Machine-learning estimates, not calculations

Within estimated HSE06, Br(i) [-1] in ZrSiO4 (zircon-type) is found to have a migration enthalpy of 0.18 eV.
Diffusing Mn interstitials in the 0 charge state in Hf0.5Zr0.5O2 in hafnia's polar orthorhombic form, with Hf and Zr in alternate (001) planes was studied in estimated r2SCAN, where its rate-limiting migration barrier equals 1.8 eV.
Interstitial vanadium diffusion in wurtzite BeO (2+ charge state) was studied in ML-HSE06, where its migration barrier equals 1.97 eV.
Within estimated HSE06, Fe in interstitial configuration carrying total charge +3 in 4H-SiC is found to have a long-range migration barrier of 3.02 eV.
Within ML-r2SCAN, Cr atom at an interstitial site with charge +2 in ZnO (wurtzite) is found to have a migration barrier of 0.91 eV.
Mobile interstitial Cr in the +2 charge state in tetragonal ZrO2 was studied in ML-predicted HSE06, where its migration barrier equals 2.24 eV.
Within estimated r2SCAN, the -3 state of B substituting Y and migrating via a Y vacancy in Y2O3 (bixbyite) is found to have an activation energy for migration of 2.23 eV.
Within estimated r2SCAN, the Ni interstitial [+2] in Si (diamond-cubic) is found to have a migration barrier of 0.65 eV.
H substituting Mo and migrating via a Mo vacancy in bcc Mo was studied in surrogate r2SCAN, where its energy barrier for diffusion (excluding formation) equals 0.95 eV.
Migration of interstitial sulfur in C [Fd-3m] (diamond-cubic, charge -2) was studied in ML-estimated r2SCAN, where its migration barrier equals 3.44 eV.
Within ML-HSE06, Ta in interstitial configuration in charge state -1 in Ge [Fd-3m] (diamond-cubic) is found to have a long-range migration barrier of 1.55 eV.
Cu migration by the interstitial mechanism in SiO2 [P3221] (α-quartz, charge 0) was studied in ML-estimated HSE06, where its migration barrier equals 0.13 eV.